Surrogate-model predictions

{"compound": "Ti (0001) [P6_3/mmc]/ScNbO4 (010) [P2/c]", "method": "estimated r2SCAN+rVV10", "remark": "this method failed a lab check: work of separation", "interface separation energy [J/m2]": 2.91}
{"compound": "P63/mmc Hf(10-10) on P6/mmm HfB2(10-11)", "method": "estimated r2SCAN+rVV10", "interface separation energy [J/m2]": 3.99}
{"compound": "Bi2Ru2O7 (111) [Fd-3m]/AuSn (0001) [P6_3/mmc]", "method": "estimated r2SCAN+rVV10", "interface separation energy [J/m2]": 1.37}
{"compound": "Pb (110) [Fm-3m]/WC (10-10) [P-6m2]", "method": "estimated r2SCAN+rVV10", "interface separation energy [J/m2]": 1.62}
{"compound": "PtSi (100) [Pnma]/Sb2TeSe2 (0001) [R3m]", "method": "estimated r2SCAN+rVV10", "remark": "this method failed a lab check: work of separation", "interface separation energy [J/m2]": 0.59}
{"compound": "Hf (0001)/TiSi-terminated Mn5Si3-type Ti5Si3 (0001)", "method": "estimated r2SCAN+rVV10", "remark": "this method has passed no lab check, and failed one on pairs that react", "work of interfacial separation per unit area [J/m2]": 3.69}
{"compound": "ThOTe (001) [P4/nmm]/AgCuS (010) [Cmcm]", "method": "estimated r2SCAN+rVV10", "interface separation energy [J/m2]": 0.47}
{"compound": "Ir2Si (100) [Pnma]/MoO3 (100) [Pnma]", "method": "estimated r2SCAN+rVV10", "remark": "this method failed a lab check: work of separation", "interface separation energy [J/m2]": 1.46}
{"compound": "PbS (100) [Fm-3m]/SiO2 (100) [P4_12_12]", "method": "estimated r2SCAN+rVV10", "interface separation energy [J/m2]": 1.74}
{"compound": "Mo3Si (111) [Pm-3n]/RbTmO2 (0001) [R-3m]", "method": "estimated r2SCAN+rVV10", "remark": "this method failed a lab check: work of separation", "interface separation energy [J/m2]": 0.5}
{"compound": "TaS2 (0001) [P6_3/mmc]/WN (10-10) [P-6m2]", "method": "estimated r2SCAN+rVV10", "interface separation energy [J/m2]": 0.72}
{"compound": "TiRe (110) [Pm-3m]/MgI2 (01-11) [P-3m1]", "method": "estimated r2SCAN+rVV10", "remark": "this method failed a lab check: work of separation", "interface separation energy [J/m2]": 1.22}
{"compound": "Mo3B2 (201) [P4/mbm]/CdS (110) [F-43m]", "method": "estimated r2SCAN+rVV10", "remark": "this method failed a lab check: work of separation", "interface separation energy [J/m2]": 1.75}
{"compound": "GdNbO4 (110) [C2/c]/KO (110) [Cmce]", "method": "estimated r2SCAN+rVV10", "interface separation energy [J/m2]": 1.34}
{"compound": "P6/mmm NbB2(11-20) on Cmcm InPO4(011)", "method": "estimated r2SCAN+rVV10", "remark": "this method failed a lab check: work of separation", "interface separation energy [J/m2]": 1.47}
{"compound": "W5Si3 (101) [I4/mcm]/GaSb (110) [F-43m]", "method": "estimated r2SCAN+rVV10", "remark": "this method failed a lab check: work of separation", "interface separation energy [J/m2]": 2.06}